ML-r2SCAN+rVV10 predicts that the yttrium monosilicide (010)/tantalum nitride (11-20) [P-62m] interface (remark: this method failed a lab check) has a work of interfacial separation of 2.5 J/m2.